Estimates, from a fitted model

For each compound: ML-estimated Vickers hardness H_V [GPa]; ML-estimated heat of formation [eV/atom]; ML-estimated polycrystalline bulk modulus [GPa]; ML-estimated linear thermal expansion coefficient [ppm/K]; ML-estimated highest Γ-point phonon frequency [cm⁻¹]
H10HgIr4S2 (C2/c, no. 15): 3.02 -0.11 58 16.9 2044
Cu2LuSi2: 5.4 -0.54 122 12.4 462
Al11Cu15Sn: 6.8 -0.21 114 16.6 356
HfNbRuTiZr: 5.3 -0.33 142 7.9 274
OsSi2: 13.6 -0.39 222 6.1 509
As2Ni2O11Se2: 4.48 -1.2 69 12.6 943
Fe0.96H3.04N: 3.32 -0.20 48.6 17.4 2506
Sm0.041Ti0.779Ta0.1Al1.08: 4.84 -0.40 113 11.1 367